Surrogate-model predictions

Formula  Symmetry  Case  Functional  Remark  Result
α-quartz SiO2  P3221  Nb on Si's site next to P on Si's site  ML-hybrid DFT (HSE06)  shallow levels aren't counted  double donor level (+2/+1) above Ev 3.37 eV
HfZrO4  Pc  Sc on Zr's site next to a vacancy of Zr, an ordered alloy  ML-estimated hybrid DFT (HSE06)  -  E_bind (neutral pair from neutral constituents, > 0 is attractive) 0.74 eV
theta-Al2O3  C2/m  N on O's site next to interstitial vanadium (V, which isn't a vacancy)  ML-predicted hybrid DFT (HSE06)  -  E_bind (N_O⁻¹ + vanadium_i⁰ → (N_O-vanadium_i)⁻¹, > 0 is attractive) 0.43 eV
zinc-blende GaAs  #216  Ni atom occupying a Ga lattice site adjacent to a Cu atom occupying a Ga lattice site  ML-hybrid DFT (HSE06)  -  E_bind (neutral pair from neutral constituents, > 0 is attractive) 0.19 eV
rutile SnO2  P42/mnm  Sr on Sn's site next to interstitial F  ML-hybrid DFT (HSE06)  -  E_bind (Sr_Sn⁻² + F_i⁻¹ → (Sr_Sn-F_i)⁻³, > 0 is attractive) -0.16 eV
wurtzite AlN  P63mc  Cd on Al's site next to Ti on Al's site  surrogate hybrid DFT (HSE06)  -  E_bind (Fermi level in the middle of the gap, > 0 is attractive) 0.7 eV
4H-SiC  P63mc  S on C's site next to Sr on Si's site  estimated hybrid DFT (HSE06)  -  E_bind (Fermi level at the conduction band minimum, > 0 is attractive) 1.58 eV
anatase (TiO2)  -  Li at an interstitial site adjacent to a W atom occupying a Ti lattice site  ML-hybrid DFT (HSE06)  -  E_bind (W_Ti⁰ + Li_i⁺¹ → (W_Ti-Li_i)⁺¹, > 0 is attractive) 0.02 eV
zinc-blende GaP  F-43m  Al on Ga's site next to Hf on Ga's site  ML-estimated hybrid DFT (HSE06)  -  E_bind (neutral pair from neutral constituents, > 0 is attractive) 0.01 eV
monoclinic HfO2  #14  O vacancy adjacent to a N atom occupying an O lattice site  estimated hybrid DFT (HSE06)  shallow levels aren't counted  transition level (+7/+6) above Ev 0.21 eV
diamond cubic Si  #227  O at an interstitial site adjacent to K at a substitutional site  surrogate hybrid DFT (HSE06)  -  E_bind (Fermi level at the conduction band minimum, > 0 is attractive) 0.85 eV
beta-Ga2O3  C2/m  interstitial Ga next to interstitial Li  ML-estimated hybrid DFT (HSE06)  shallow levels aren't counted  transition level (+4/+2) above Ev 3.21 eV
cubic CdTe  -  I atom occupying a Te lattice site adjacent to a Hf atom occupying a Cd lattice site  ML-hybrid DFT (HSE06)  -  E_bind (neutral pair from neutral constituents, > 0 is attractive) 0.34 eV
h-BN  #194  F atom occupying a N lattice site adjacent to a C atom occupying a B lattice site  surrogate hybrid DFT (HSE06)  -  E_bind (C_B⁰ + F_N⁻¹ → (C_B-F_N)⁻¹, > 0 is attractive) 3.06 eV
wurtzite GaN  #186  Cu at an interstitial site adjacent to a Sc atom occupying a Ga lattice site  ML-estimated hybrid DFT (HSE06)  -  E_bind (Sc_Ga⁰ + Cu_i⁻¹ → (Sc_Ga-Cu_i)⁻¹, > 0 is attractive) 0.45 eV
BeO  #186  diffusion of the La_Be-V_Be complex, wurtzite, 1- charge state  surrogate hybrid DFT (HSE06)  -  migration barrier 2.57 eV
sinoite (Si2N2O)  -  native Si interstitial adjacent to a Zr atom occupying a Si lattice site  ML-estimated hybrid DFT (HSE06)  -  E_bind (neutral pair from neutral constituents, > 0 is attractive) 1.17 eV
diamond-cubic Ge  Fd-3m  Au on Ge's site next to interstitial C  surrogate hybrid DFT (HSE06)  -  E_bind (neutral pair from neutral constituents, > 0 is attractive) 1.26 eV
2H-MoS2  P63/mmc  P on S's site next to interstitial Cr  ML-predicted hybrid DFT (HSE06)  -  E_bind (P_S⁻¹ + Cr_i⁺² → (P_S-Cr_i)⁺¹, > 0 is attractive) 1.19 eV
2H-WSe2  -  Re atom occupying a W lattice site adjacent to a N atom occupying a Se lattice site  ML-predicted hybrid DFT (HSE06)  -  E_bind (Fermi level at the conduction band minimum, > 0 is attractive) 0.02 eV